triclinic Sc₄YRb₃Se₇S₂ in P1̄ / ML-r2SCAN+rVV10 / electron density of states mass: 1.34 m_e
CsTaAs2WO11 in P-3m1 / ML-r²SCAN / electron density of states mass: 1.28 m_e
C16H20P2OS in P-1 / ML-r2SCAN+rVV10 / electron density of states mass: 5.3 m_e
triclinic C₈H₆F₃NO in P1̄ / ML-r2SCAN+rVV10 / electron density of states mass: 6.3 m_e
orthorhombic radium lanthanum nickel oxide (RaLa₂NiO₅) in Immm / ML-r2SCAN+U / electron density of states mass: 0.80 m_e
monoclinic WRb₂Br₄Cl₂ in C2/m / ML-r2SCAN+U+rVV10 / electron density of states mass: 4.1 m_e
monoclinic CeLa₄O₈H₂Cl in Cc / ML-r2SCAN+U / electron density of states mass: 15.5 m_e
Hf2GaAsSe4 in P1 / ML-r2SCAN+rVV10 / electron density of states mass: 0.99 m_e
CsSc(SeO4)2 in R-3 / ML-r2SCAN+U / electron density of states mass: 1.51 m_e
monoclinic MnP₂F₂ in C2/m / ML-r2SCAN+rVV10 / electron density of states mass: 2.16 m_e
monoclinic rubidium silver thorium selenide (Rb₂Ag₂ThSe₄) in C2/m / ML-r2SCAN+rVV10 / electron density of states mass: 0.76 m_e
monoclinic yttrium zinc manganese oxide (Y₂ZnMnO₆) in P2₁/c / ML-r2SCAN+U / electron density of states mass: 2.8 m_e
trigonal rubidium lead aluminum chloride (RbPbAlCl₆) in P312 / ML-r2SCAN+U+rVV10 / electron density of states mass: 2.28 m_e
ZnAu2SiS4 in P-42c / ML-r2SCAN+rVV10 / electron density of states mass: 0.34 m_e
monoclinic C₅H₅NO₃Si in P2₁/c / ML-r2SCAN+rVV10 / electron density of states mass: 7.5 m_e
orthorhombic AlSc₄Mg₂RbGe₂S₁₄ in Amm2 / ML-r²SCAN / electron density of states mass: 2.17 m_e
orthorhombic strontium mercury fluoride (Sr₂HgF₆) in Immm / ML-r²SCAN / electron density of states mass: 0.66 m_e
monoclinic Ru₂Pd₂MgCa₂O₁₁ in C2 / ML-r²SCAN / electron density of states mass: 6.2 m_e
tetragonal LiLaPF in P4/nmm / ML-r²SCAN / electron density of states mass: 0.56 m_e
hexagonal SnCuCoIn₄AlO₁₂ in P6₃/mmc / ML-r²SCAN / electron density of states mass: 2.66 m_e
orthorhombic Ca₃IBr₅ in Cmmm / ML-r2SCAN+rVV10 / electron density of states mass: 1.07 m_e
monoclinic Re₁₄H₁₀Ag₂N₂O₉ in C2/c / ML-r2SCAN+rVV10 / electron density of states mass: 3.3 m_e
Li4IFCl2 in Pmn21 / ML-r2SCAN+rVV10 / electron density of states mass: 0.48 m_e
rhombohedral NiVTiTaNO₅ in R3m / ML-r2SCAN+U / electron density of states mass: 6.1 m_e